Estimates for ideal, clean interfaces

ML-predicted r2SCAN+rVV10 predicts that TaSi2(0001) (P6422)/YH2(111) (Fm-3m) has a work of separation (WoS) of 2.43 J m⁻².